- LiInPdF6 in P42nm, #102: ML-r²SCAN ΔE_f -2.43 eV atom⁻¹